Rough figures, taken from calculations and perturbed at random

1. wurtzite GaN (P63mc), Mg on Ga's site next to a vacancy of Ga: approximate hybrid DFT (HSE06) (remark: Mg_Ga–v_Ga can rearrange into a lower defect) pairing energy (Mg_{Ga}′ + V_{Ga}′′ → (Mg_{Ga}–V_{Ga})′′′, positive if bound) -0.65 eV
2. HfSiO4 (I41/amd), Al on Si's site next to Y on Hf's site: approximate hybrid DFT (HSE06) pairing energy (Al_{Si}× + Y_{Hf}′ → (Al_{Si}–Y_{Hf})′, positive if bound) -0.12 eV
3. diamond cubic Si (Fd-3m), nearest-neighbor Cu_{i}–Ge_{Si} pair: approximate hybrid DFT (HSE06) pairing energy (Ge_{Si}× + Cu_{i}× → (Ge_{Si}–Cu_{i})×, positive if bound) -0.2 eV
4. zinc-blende BN, nearest-neighbor O_{N}–Mg_{B} pair: approximate hybrid DFT (HSE06) pairing energy (Mg_{B}′ + O_{N}• → (Mg_{B}–O_{N})×, positive if bound) 2.21 eV
5. ferroelectric orthorhombic HfO2, nearest-neighbor F_{O}–C_{O} pair: approximate hybrid DFT (HSE06) (remark: the host may rearrange around C_O–F_O(+7); C_O–F_O(+7) may not be converged; the host may rearrange around C_O(+6); C_O(+6) may not be converged) pairing energy (C_{O}•••••• + F_{O}• → (C_{O}–F_{O})•••••••, positive if bound) -1.29 eV
6. C-type Sc2O3, nearest-neighbor V_{Sc}–N_{O} pair: approximate hybrid DFT (HSE06) pairing energy (N_{O}• + V_{Sc}× → (N_{O}–V_{Sc})•, positive if bound) 4.88 eV
7. alpha-quartz SiO2 (P3221), Sn on Si's site next to a vacancy of O: approximate hybrid DFT (HSE06) (remark: Sn_Si–v_O(+2) may not be converged) pairing energy (Sn_{Si}× + V_{O}•• → (Sn_{Si}–V_{O})••, positive if bound) 0.91 eV
8. hexagonal GeO2, nearest-neighbor N_{O}–Hf_{Ge} pair: approximate hybrid DFT (HSE06) pairing energy (Hf_{Ge}× + N_{O}′ → (Hf_{Ge}–N_{O})′, positive if bound) -0.65 eV
9. cubic C (Fd-3m), nearest-neighbor As_{C}–As_{C} pair: approximate hybrid DFT (HSE06) (remark: As_C–As_C(0) has rearranged away from the named sites; the host may rearrange around As_C–As_C(0); As_C–As_C(0) may not be converged) pairing energy (As_{C}× + As_{C}× → (As_{C}–As_{C})×, positive if bound) 1.03 eV
10. 2H-MoS2 (P63/mmc), C on S's site next to Cl on S's site: approximate hybrid DFT (HSE06) pairing energy (Fermi energy at mid-gap, positive if bound) 0.92 eV
11. diamond-cubic Ge (Fd-3m), Ga on Ge's site next to interstitial Li: approximate hybrid DFT (HSE06) pairing energy (Ga_{Ge}′ + Li_{i}• → (Ga_{Ge}–Li_{i})×, positive if bound) 0.39 eV
12. zinc-blende GaAs, nearest-neighbor V_{As}–In_{Ga} pair: approximate hybrid DFT (HSE06) (remark: v_As can rearrange into a lower defect) pairing energy (neutral pair from neutral constituents, positive if bound) 1.2 eV